Machine-learning estimates, not calculations

- CuS2 (100) on top of KNbO3 (100): ML-predicted r2SCAN+rVV10 (remark: this method failed a lab check: work of separation) W_sep 0.37 J m⁻²